Compound, Symmetry, System, Theory, Remark, Result
Ag3 C1 Se3, "P21/m, #11", -, ML-HSE, -, predicted Eg 0.00 eV
Si, "Fd-3m, #227", substitutional Ca atom, ML-r2SCAN with HSE06 band edges, further charges may be stable, (+/0) donor level above the valence band 0.21 eV
Br4 Ge1 Sr4, "C2/m, #12", -, ML-r2SCAN+rVV10, -, heat of formation -1.86 eV atom⁻¹
a-Zn0.6Ho0.4O1.2/germanium insulator-semiconductor interface, -, -, ML-r2SCAN with hybrid band edges, a learned potential made the glass; this method failed a lab check; 4f levels left out, conduction band step from Ge to Zn0.6Ho0.4O1.2 1.18 eV
Ge3 Hf1 O8, "P-42m, #111", Hf interstitial, ML-HSE, further charges may be stable, (+/0) donor level above the valence band 4.46 eV
C2 Co3 Fe4 O14 Sr1, "P-1, #2", -, ML-r2SCAN+U, without LO-TO splitting, maximum zone-center phonon frequency (no LO-TO splitting) 1407 1/cm
Al1 Cu4 Zn1, "Pmmn, #59", "Cu–Al antisite pair, charge: 0", ML-r²SCAN, -, ΔE for site exchange of a nearby atom pair 0.22 eV
H14C34BrN4, P21, -, ML-HSE, -, predicted Eg 0.04 eV
O5 S1 Si1, "P212121, #19", -, ML-r²SCAN, -, high-frequency dielectric constant 2.58
Ag1 As2 Ga3 Se2, "P-4m2, #115", "As-site C, in the growth that favours it most", ML-r2SCAN with HSE06 band edges, further charges may be stable, formation energy ΔEf with the Fermi level at the center of the bandgap 2.07 eV
Ag3 Al2 Ce3 Si4, "Cmcm, #63", -, ML-r²SCAN, -, room-temperature resistivity 74 uOhm cm
FeBN glass (atomic ratio Fe:B:N = 70:20:10), -, -, ML-r²SCAN, a learned potential made the glass, volumetric mass density 7.08 g cm⁻³
Ag1 S1 Tl1, "C2/m, #12", (131) facet, ML-r²SCAN, -, surface energy γ 0.20 J/m²
Pm-3m FeRh(100) on F-43m CuI(110), -, -, ML-r2SCAN+rVV10, this method failed a lab check, work of separation per unit area 1.58 J/m²
CaMn2SnO6, P21, (100) surface, an ML model of the study of adsorption in HSE06 (starting from r2SCAN's structures), -, OH adsorption energy (HSE06) 0.44 eV
Ce1 O8 Ti3, "I-4, #82", (100) facet, ML-r²SCAN, -, IP 7.52 eV
N2 O7 Ru1, "Cmcm, #63", -, ML-r2SCAN+rVV10, -, electron effective mass 4.7 m0
Ga6 O12 Pb1 Zn2, "P4122, #91", "(112) facet, from the bulk band edges", ML-HSE, -, IP 6.78 eV
CuPdSe3, P21/m, -, ML-HSE, -, predicted Eg 0.00 eV
F-43m GaAs(110) on I4/mmm Pr2O2Te(103), -, -, ML-r2SCAN+rVV10, this method failed a lab check, work of separation per unit area 0.60 J/m²
LaZrOx glass (La:Zr = 73:27), -, -, ML-r²SCAN, a learned potential made the glass, ε(0) 26.0
Ga1 Rh2 Sc1, "Fm-3m, #225", -, ML-r²SCAN, -, ωp 2.60 eV
Cs1 Si1 Te3, "Cc, #9", "Cs–Si antisite pair, charge: 0", ML-r2SCAN+rVV10, -, ΔE for site exchange of a nearby atom pair 2.91 eV
Ba3TiS5 (001) (I4/mcm) on a Ca4Sb2O (001) (I4/mmm) substrate, -, -, ML-r2SCAN+rVV10 with HSE06 band edges, -, valence band step from Ca4Sb2O to Ba3TiS5 -0.96 eV
Dy1 O3 Y1, "C2, #5", Y vacancy, ML-r2SCAN with HSE06 band edges, further charges may be stable; 4f levels left out, (+/0) donor level above the valence band 1.10 eV
silver oxide (110) (Pn-3m) deposited on tantalum(V) nitride (001) (Cmcm), -, -, ML-r2SCAN+rVV10, this method failed a lab check, work of separation per unit area 2.23 J/m²
Si24 Ta11 Ti1, "C2, #5", (110) facet, ML-r²SCAN, -, surface energy γ 2.23 J/m²
"W–Sn glass (55 at.% W and 45 at.% Sn, 2.821 g/cm3)", -, -, ML-r2SCAN+rVV10, a learned potential made the glass, tensile modulus 149 GPa
Eu3 Ga2 P4, "P2/m, #10", (001) facet, an ML model of the study of adsorption in HSE06 (starting from r2SCAN+rVV10's structures), -, adsorption energy E_ads of O at the HSE06 level -0.23 eV
Au1 Ca1 Ga1 La1, "F-43m, #216", -, "ML-r2SCAN, quasi-harmonic to first order", -, average linear CTE at 300 K (r2SCAN) 18.0 ppm/K
1L gallium telluride/indium (101), -, -, ML-r2SCAN+rVV10, -, Wad (unrelaxed) 0.34 J/m²
O2 Ta1, "Pbca, #61", (001) facet, ML-r²SCAN, -, electron work function 4.34 eV